Properties predicted by machine learning for possibly hypothetical materials (not simulated directly).

hexagonal HfAg2Bi8Pd6 (P6_3/mmc, hexagonal) by ML-r2SCAN+rVV10 -> estimated Eg 0.00 eV
monoclinic Ba3V4Cu3 (C2/m, monoclinic) by ML-r²SCAN -> estimated Eg 0.00 eV